* Re(0001)/Sr-terminated orthorhombic perovskite-structured SrHfO3(101) interface: ML-r²SCAN+rVV10 (remark: this method failed a lab check) work of separation (WoS) 1.07 J m-2
* Rh3ZrSc2 (Cmmm, no. 65): ML-DFT (r2SCAN) modulus of rigidity (G) 34.0 GPa
* a-SiBAlOxNy (Si:B:Al = 42:41:17, O:N = 40:60): ML-r²SCAN+rVV10 (remark: a learned potential made the glass) ΔEf -1.69 eV atom⁻¹
* (02-21)-oriented CoFeLa2 surface (R3m, no. 160): ML-DFT (r2SCAN) E_vac − EF 2.73 eV
* PdSn4/4H-SiC(0001) contact: ML-DFT (r2SCAN) interfacial energy σ 1.56 J m-2
* Si (I4_1/amd, no. 141), isolated Zn solute atom: ML-DFT (r2SCAN) solution enthalpy referenced to the pure solute element 0.65 eV
* a-Si42W58: ML-DFT (r2SCAN) (remark: a learned potential made the glass) ΔEf 0.11 eV atom⁻¹
* (20-23)-oriented AlTiZr surface (P6_3/mmc, no. 194): ML-DFT (r2SCAN) E_vac − EF 3.80 eV
* NbPd2La4Te8 (Pm, no. 6): ML-r²SCAN+rVV10 bulk modulus K 58 GPa
* MgSe (P6_422, no. 181), Mg–Se antisite pair, charge: 0: ML-r²SCAN+rVV10 formation energy of a pair of neighbouring anti-site defects 7.07 eV
* a-Te0.41Ge0.34Sn0.25O2: ML-r²SCAN+rVV10 (remark: a learned potential made the glass) density (d) 5.26 g cm⁻³
* Ca2GeSbPd2 (Pnma, no. 62): ML-DFT (r2SCAN) ΔHf -0.91 eV atom⁻¹